Surrogate-model predictions for materials that may not exist (not first-principles results)

At the ML-DFT-r2SCAN level, Tc₂ZnTi₇ [Pmmn] shows a bulk modulus of 143 GPa. According to ML-DFT-r2SCAN, LaHf₅SiSb₃Pd₆ [P3m1] has a bulk modulus of 128 GPa. According to ML-DFT-r2SCAN, Zn3La on amorphous ZrO2 with 2 O/nm² between them (remark: a learned potential made the glass; this method failed a lab check) has an effective work function of 3.62 eV. At the ML-DFT-r2SCAN level, Sr₁₂SiAg₁₀Pd [Pnma] shows a formation energy of -0.29 eV/atom. According to ML-HSE06 with spin-orbit coupling where it matters, over all directions, BeMg₄S₅ [I4̄m2] has a mean electron effective mass of 0.35 m_e. According to ML-G0W0 with spin-orbit coupling, CoSeO₄F [C2/c] has an estimated band gap of 2.82 eV. At the ML-r2SCAN+U level, manganese orthosilicate [Fddd] shows an estimated band gap of 2.75 eV. At the ML-BEEF-vdW, on RPBE's structures level, a (111) slab of NiFeB [Fmmm] shows an adsorption energy of H by BEEF-vdW of -0.37 eV. At the ML-HSE06 with spin-orbit coupling where it matters, averaged at 300 K, over all directions level, FrInGaAsS2 [Imm2] shows a mean hole mass in HSE06 of 0.73 mₑ. According to ML-r2SCAN+rVV10, an Ag(001)/CaMoO₄(112) stack (remark: this method failed a lab check) has a work of separation of 0.58 J/m². According to ML-r2SCAN with HSE06 band edges, the Dy_Sr defect in SrZrP₂O₈ [P1̄] (remark: further charges may be stable; 4f levels left out) has a transition level above valence band (+1/0) of 4.94 eV. According to ML-DFT-r2SCAN, Cu₁₂Co₁₇Nb₁₂Si₃ [R3m] has a shear modulus of 83 GPa. At the ML-r2SCANh level, Ta₂Hg₂O₇ pyrochlore (remark: without LO-TO splitting) shows a highest zone-center phonon frequency of 908 cm-1. According to an ML model of the study of adsorption in HSE06+D4 (starting from r2SCAN's structures), a (101) slab of Pb₂LaNa [P4/mmm] has an adsorption energy of H by HSE06+D4 of -0.23 eV. According to ML-r2SCAN with HSE06 band edges, the F_O defect in indium vanadate [P2/c] (in the growth that favours it most) (remark: further charges may be stable) has a formation energy with Fermi level in mid gap of -0.81 eV. At the ML-DFT-r2SCAN level, a (311̄) slab of HfRhBa₂O₆ [C2/m] shows a work function of 4.92 eV. According to ML-r2SCAN+rVV10, AlSi2Bi [P1] has a formation energy of 0.09 eV/atom. At the ML-r2SCAN+rVV10 level, Zr5Sc2Sn2S8O7 [P-1] shows a mean electron effective mass of 0.98 m_e. At the ML model of a dielectric-dependent hybrid with spin–orbit coupling level, La₀.₅Y₀.₅ScO₃/SrZr₀.₂₅Ti₀.₇₅O₃ on a (001) La₀.₅Bi₀.₅LuO₃ substrate (remark: this method failed a lab check) shows an electron barrier from the first layer into the second of -2.44 eV. At the ML-DFT-r2SCAN level, Na4AgPu3O8 [R-3m] shows a formation energy of -2.50 eV/atom. At the ML-r2SCAN+rVV10 level, bilayer SnAs₂ (remark: this method failed a lab check) shows a work of separation of 0.350 J/m². At the ML-DFT-r2SCAN level, HgZn2Se3 [Cc] shows a static dielectric constant of 13.3. According to ML-HSE06 with spin–orbit coupling, In₀.₉₃₇₅Ga₀.₀₆₂₅As/Ge₀.₈₇₅Sn₀.₁₂₅ on a (001) In₀.₂₅Al₀.₇₅Sb substrate (remark: this method failed a lab check) has an electron barrier from the first layer into the second of -0.04 eV. At the ML-DFT-r2SCAN level, a dilute Ge solute in Zr [P63/mmc] shows a heat of solution from its element of -1.07 eV.